Surrogate-model predictions (not first-principles results):

[ML-r²SCAN] monoclinic TiTaRu₂IrGeSi [Cc]: valence-band separation E_v1 − E_v2 = 0.006 eV
[ML-HSE06] Mn3Si4SeS8O8 [P-1]: electronic polarizability = 50.2 Å³ per formula unit
[ML-r²SCAN] tetragonal Sc₂NbCo₅Si₂ [P4/mbm]: crystal binding energy relative to isolated atoms = 5.28 eV atom⁻¹
[ML-r²SCAN] cubic Sr₆ThO₈ [Fm3̄m], 300 K: median phonon scattering time for heat-carrying modes = 14.5 ps
[ML-r²SCAN shifted to the HSE06 gap] rhombohedral Ac₃Mg₂Sb₃O₁₄ [R3̄m]: direct-transition absorption onset at α = 1 × 10⁴ cm⁻¹ = 4.65 eV
[ML-r²SCAN] tetragonal Ag₄SF₃ [I4/mmm]: Im ε_inter at ħω = 5 eV = 3.54
[ML-r²SCAN] Ni4RhGa2Al [R-3m]: interconnect figure of merit ρλ = 9.2 ×10⁻¹⁶ Ω m²
[ML-r²SCAN] Rb2LiPO4 [Cmc21]: maximum thickness-shear-mode (TSM) coupling coefficient k² = 0.1 %
[ML-r²SCAN+U and HSE06] orthorhombic NaMoO(PO₄) [Pnma]: IR intensity summed over all modes = 8102 km/mol
[ML-r²SCAN] tetragonal FeCo₉Sb₂ [P4/mmm]: Fermi-level spin polarization = -53 %
[ML-r²SCAN] Pt5NiP [P4/mmm]: elastic constant C11 = 330 GPa
[ML-HSE06] triclinic BeMn₈Ga₇Te₈O₄₈ [P1]: density ρ = 5.86 g/cm3
[ML-r²SCAN+rVV10] Rh2Zn6Ga [C2/m]: ν = 0.344
[ML-r²SCAN] orthorhombic LaIrO₃ [Pnma]: θ_D (from mean phonon frequency) = 595 K
[ML-r²SCAN] rhombohedral Ca₄Ni₃Sb₁₂C₈ [R3̄m]: density ρ = 5.17 g/cm3
[ML-r²SCAN] orthorhombic BaAgTiSe₃ [Cmcm]: width of the widest forbidden frequency range between phonon bands = 7 cm^-1